{"compound": "GdYLu2I4O4", "space_group": "Pc", "method": "ML-HSE06 hybrid DFT", "predicted band gap E_g [eV]": 4.00}
{"compound": "Ca3Er2O5Br2", "space_group": "I4/mmm", "method": "ML-r2SCAN meta-GGA", "remark": "4f levels left out", "predicted band gap E_g [eV]": 4.37}